C on O's site in MgZn4O5 (space group P3m1) was studied in ML-HSE (remark: further charges may be stable), where its (+1/0) CTL below the CBM equals 1.5 eV.
The N self-interstitial (N(i)) in sodium cyanamide (space group I4/mmm) was studied in ML-r2SCAN with HSE06 band edges (remark: further charges may be stable), where its (+1/0) CTL below the CBM equals 2.1 eV.
Si replacing Al (SiAl) in AlGaO3 (space group R32) was studied in ML-r2SCAN with HSE06 band edges (remark: further charges may be stable), where its (+1/0) CTL below the CBM equals 0.0 eV.
Interstitial S in CaNi2S3 (space group P41212) was studied in ML-HSE (remark: further charges may be stable), where its (+1/0) CTL below the CBM equals 1.7 eV.
Within ML-DD-RSH-CAM, Fe on Zn's site in CsTbZnSe3 (space group Cmcm) (remark: further charges may be stable; 4f levels left out) is found to have a (+1/0) CTL below the CBM of 2.4 eV.
Within ML-HSE, H at an interstitial site (H(i)) in ordered In0.875Al0.125As (space group F-43m) (remark: further charges may be stable) is found to have a (+1/0) CTL below the CBM of 0.0 eV.
The Ti self-interstitial (Ti(i)) in Ti5CaO11 (space group P21/c) was studied in ML-HSE (remark: further charges may be stable), where its (+1/0) CTL below the CBM equals 0.3 eV.
La on Bi's site in Pb3BiAuS5 (space group R3m) was studied in ML-r2SCAN+rVV10 with HSE06 band edges (remark: further charges may be stable), where its (+1/0) CTL below the CBM equals 1.0 eV.
Within ML-HSE, the Te self-interstitial (Te(i)) in silver aluminium telluride (space group I-42d) (remark: further charges may be stable) is found to have a (+1/0) CTL below the CBM of 1.8 eV.
Within ML-HSE, P on C's site in Sc4C3 (space group I-43d) (remark: further charges may be stable) is found to have a (+1/0) CTL below the CBM of 0.0 eV.
Within ML-r2SCAN with HSE06 band edges, interstitial F in SrSnF6 (space group Fm-3m) (remark: further charges may be stable) is found to have a (+1/0) CTL below the CBM of 7.2 eV.
A S vacancy (VS) in IrGeS (space group P21/c) was studied in ML-HSE (remark: further charges may be stable), where its (+1/0) CTL below the CBM equals 1.1 eV.
F replacing O (FO) in yttrium oxyborate (space group Cmc21) was studied in ML-r2SCAN with HSE06 band edges (remark: further charges may be stable), where its (+1/0) CTL below the CBM equals 0.8 eV.
Within ML-r2SCAN with HSE06 band edges, O vacancy in LiFeTi3O8 (space group P3m1) (remark: further charges may be stable) is found to have a (+1/0) CTL below the CBM of 0.6 eV.
F replacing S (FS) in wurtzite-kesterite ZnAg2SiS4 was studied in ML-HSE (remark: further charges may be stable), where its (+1/0) CTL below the CBM equals 0.4 eV.
O replacing F (OF) in lithium hexafluoroarsenate(V) (space group R-3) was studied in ML-HSE (remark: further charges may be stable), where its (+1/0) CTL below the CBM equals 6.5 eV.
Within ML-r2SCAN with HSE06 band edges, Ge on the Si site (GeSi) in GeSiTe3 (space group R3) (remark: further charges may be stable) is found to have a (+1/0) CTL below the CBM of 1.3 eV.
Ni on Mg's site in BaMg2Sb2 (space group P-3m1) was studied in ML-r2SCAN+rVV10 with HSE06 band edges (remark: further charges may be stable), where its (+1/0) CTL below the CBM equals 1.3 eV.
Sn replacing Bi (SnBi) in BiCaO2Br (space group Cmcm) was studied in ML-HSE (remark: further charges may be stable), where its (+1/0) CTL below the CBM equals 2.6 eV.
Mn on Si's site in BeSiAs2 (space group I-42d) was studied in ML-HSE (remark: further charges may be stable), where its (+1/0) CTL below the CBM equals 1.6 eV.
In on Sn's site in SrSnO3 (space group Pnma) was studied in ML-DD-RSH-CAM (remark: further charges may be stable), where its (+1/0) CTL below the CBM equals 3.5 eV.
Within ML-r2SCAN with HSE06 band edges, Se on the Al site (SeAl) in AlCsSe2 (space group I-42d) (remark: further charges may be stable) is found to have a (+1/0) CTL below the CBM of 2.7 eV.
Within ML-DD-RSH-CAM, Cl vacancy in Fr5Nb2Se4Cl9 (space group Immm) (remark: further charges may be stable) is found to have a (+1/0) CTL below the CBM of 2.1 eV.
Ca replacing Cu (CaCu) in CuErSe2 (space group Pnma) was studied in ML-DD-RSH-CAM (remark: further charges may be stable; 4f levels left out), where its (+1/0) CTL below the CBM equals 0.1 eV.
Within ML-r2SCAN+rVV10 with HSE06 band edges, a potassium-on-rubidium antisite in K3Rb3As2 (space group R-3m, no. 166) (remark: further charges may be stable) is found to have a (+1/0) CTL below the CBM of 0.7 eV.
As on the Ga site (AsGa) in famatinite Ga0.75In0.25As was studied in ML-HSE (remark: further charges may be stable), where its (+1/0) CTL below the CBM equals 0.3 eV.
Within ML-HSE, a Cl vacancy (VCl) in Cs2SbHCl6 (space group Cm) (remark: further charges may be stable) is found to have a (+1/0) CTL below the CBM of 1.7 eV.
Sb replacing Sn (SbSn) in SnAl4O7 (space group Pmn21) was studied in ML-r2SCAN with HSE06 band edges (remark: further charges may be stable), where its (+1/0) CTL below the CBM equals 1.6 eV.
N replacing O (NO) in lutetium orthotantalate (space group P2/c) was studied in ML-r2SCAN with HSE06 band edges (remark: further charges may be stable), where its (+1/0) CTL below the CBM equals 3.9 eV.
Within ML-r2SCAN+rVV10 with HSE06 band edges, interstitial Bi in K3Rb2Na9Eu2Bi6 (space group I-42m) (remark: further charges may be stable) is found to have a (+1/0) CTL below the CBM of 0.4 eV.
Tb on Ge's site in BaAl2Ge2O8 (space group P21/c) was studied in ML-r2SCAN with HSE06 band edges (remark: further charges may be stable; 4f levels left out), where its (+1/0) CTL below the CBM equals 4.6 eV.
Pm replacing Ba (PmBa) in InBa2PN4 (space group Pmn21) was studied in ML-HSE (remark: further charges may be stable; 4f levels left out), where its (+1/0) CTL below the CBM equals 0.0 eV.